Task: estimate the ML-r²SCAN with HSE06 band edges result for Sb on diamond(111) (remark: this method failed a lab check).
Answer: electron injection barrier 3.98 eV

Task: estimate the ML-r²SCAN with HSE06 band edges result for AuPb3 on c-BN(001) (remark: this method failed a lab check).
Answer: electron injection barrier 3.12 eV

Task: estimate the ML-r²SCAN with HSE06 band edges result for MgB2 on ZnSe(001) (remark: this method failed a lab check).
Answer: electron injection barrier 0.50 eV

Task: estimate the ML-r²SCAN with HSE06 band edges result for a film of Pd on Si(110), with interfacial Bi (remark: this method failed a lab check).
Answer: electron injection barrier 0.52 eV

Task: estimate the ML-r²SCAN with HSE06 band edges result for a film of YIr2 on H-terminated diamond(111) (remark: this method failed a lab check).
Answer: electron injection barrier 3.53 eV

Q: What does ML-r²SCAN with HSE06 band edges give for a film of NiP on InGaP2(110) (remark: this method failed a lab check)?
A: The electron injection barrier is 0.86 eV.

Q: What does ML-r²SCAN with HSE06 band edges give for HfNi2Ga on AlGaN2(000-1) (remark: this method failed a lab check)?
A: The electron injection barrier is 2.08 eV.

Task: estimate the ML-r²SCAN with HSE06 band edges result for VRh on 6H-SiC(0001) (remark: this method failed a lab check).
Answer: electron injection barrier 1.10 eV

Q: What does ML-r²SCAN with HSE06 band edges give for CuS on CdS(0001) (remark: this method failed a lab check)?
A: The electron injection barrier is 0.53 eV.

Q: What does ML-r²SCAN with HSE06 band edges give for a film of Ta2AlC on diamond(001) (remark: this method failed a lab check)?
A: The electron injection barrier is 3.91 eV.

Q: What does ML-r²SCAN with HSE06 band edges give for a film of CuAl on α-Ga2O3(0001) (remark: this method failed a lab check)?
A: The electron injection barrier is -0.06 eV.

Task: estimate the ML-r²SCAN with HSE06 band edges result for a film of Ni2P on AlGaN2(000-1) (remark: this method failed a lab check).
Answer: electron injection barrier 1.68 eV

Q: What does ML-r²SCAN with HSE06 band edges give for a film of Ag3In on SiGe(110) (remark: this method failed a lab check)?
A: The electron injection barrier is 0.83 eV.

Q: What does ML-r²SCAN with HSE06 band edges give for a film of IrGe on α-Ga2O3(0001) (remark: this method failed a lab check)?
A: The electron injection barrier is 1.23 eV.

Q: What does ML-r²SCAN with HSE06 band edges give for a film of RhO2 on Ge(110) (remark: this method failed a lab check)?
A: The electron injection barrier is 0.51 eV.

Q: What does ML-r²SCAN with HSE06 band edges give for PdCoO2 on Si(111), with segregated Ba (remark: this method failed a lab check)?
A: The electron injection barrier is 0.28 eV.